Estimated by a model fitted to DFT

ML-predicted r²SCAN+rVV10 run on hexagonal Ta4AlC3(0001) covered by tetragonal FePt(001) finished: ideal work of separation = 5.8 J/m²
ML-predicted r²SCAN+rVV10 run on P-62m Pt2Ge(11-21) on Pm-3m ScAl3(111) finished: ideal work of separation = 3.43 J/m²
ML-predicted r²SCAN+rVV10 run on cubic LiCl(100) covered by monoclinic Ta2Te3(20-1) (remark: this method failed a lab check: work of separation) finished: ideal work of separation = 0.2 J/m²
ML-predicted r²SCAN+rVV10 run on Os(0001)/Al2SiO5(101) (remark: this method failed a lab check: a work of adhesion's change between two substrates) finished: ideal work of separation = 1.05 J/m²
ML-predicted r²SCAN+rVV10 run on orthorhombic Rb2P3(111) covered by hexagonal AlB2(10-12) (remark: this method failed a lab check: work of separation) finished: ideal work of separation = 0.83 J/m²
ML-predicted r²SCAN+rVV10 run on monoclinic Pt3Si(10-1) covered by tetragonal NbTe4(110) finished: ideal work of separation = 1.23 J/m²
ML-predicted r²SCAN+rVV10 run on Rh(001)/Nb2C(01−12) (remark: this method has passed no lab check, and failed one on pairs that react) finished: ideal work of separation = 4.66 J/m²
ML-predicted r²SCAN+rVV10 run on orthorhombic BaZnOS(110) covered by bcc V(100) (remark: this method failed a lab check: work of separation) finished: ideal work of separation = 2.87 J/m²
ML-predicted r²SCAN+rVV10 run on F-43m VFeSb(100) on Fd-3m ZnGa2O4(100) finished: ideal work of separation = 2.39 J/m²
ML-predicted r²SCAN+rVV10 run on tetragonal AgAuF4(100) covered by cubic ZnSe(100) finished: ideal work of separation = 0.6 J/m²
ML-predicted r²SCAN+rVV10 run on tetragonal KInTe2(110) covered by monoclinic Pb2O3(10-1) finished: ideal work of separation = 0.93 J/m²
ML-predicted r²SCAN+rVV10 run on orthorhombic SrSnO3(010) covered by L12 NbRh3(110) (remark: this method failed a lab check: work of separation) finished: ideal work of separation = 2.94 J/m²
ML-predicted r²SCAN+rVV10 run on Au(001) on MoO3(100) (molybdite structure) (remark: this method failed a lab check: a work of adhesion's change between two substrates) finished: ideal work of separation = 0.5 J/m²
ML-predicted r²SCAN+rVV10 run on Cmcm YSi(111) on P-4m2 AlGaAs2(001) [zincblende (100)] (remark: this method failed a lab check: work of separation) finished: ideal work of separation = 1.39 J/m²
ML-predicted r²SCAN+rVV10 run on tetragonal ThOTe(001) covered by orthorhombic CaBr2(100) finished: ideal work of separation = 0.24 J/m²
ML-predicted r²SCAN+rVV10 run on Ba(110)/CoSi(110) (remark: this method has passed no lab check, and failed one on pairs that react) finished: ideal work of separation = 2.17 J/m²